Estimates for ideal, clean interfaces

{"formula": "Cd(0001)/SrHg(111) interface", "xc": "estimated r2SCAN+rVV10", "work of separation [J/m²]": 1.3}
{"formula": "Co2MnSi(111)/ZrTe5(010) interface", "xc": "estimated r2SCAN+rVV10", "work of separation [J/m²]": 1.9}
{"formula": "Zn(0001) on Ti-ended Ti2SC(0001) (211 MAX structure)", "xc": "estimated r2SCAN+rVV10", "remark": "this method has passed no lab check, and failed one on pairs that react", "work of separation [J/m²]": 3.3}
{"formula": "monoclinic MoO2(10-1)/MgAl2O4(111) interface", "xc": "estimated r2SCAN+rVV10", "remark": "this method failed a lab check: work of separation", "work of separation [J/m²]": 1.5}
{"formula": "Pm-3m TlBr(110) on P-3m1 CaMg2Sb2(0001)", "xc": "estimated r2SCAN+rVV10", "work of separation [J/m²]": 0.6}
{"formula": "TaN(10-10) [P-6m2]/CdBr2(0001) [4H polytype] interface", "xc": "estimated r2SCAN+rVV10", "remark": "this method failed a lab check: work of separation", "work of separation [J/m²]": 0.2}
{"formula": "CaH2(011)/TmOI(001) interface", "xc": "estimated r2SCAN+rVV10", "work of separation [J/m²]": 0.2}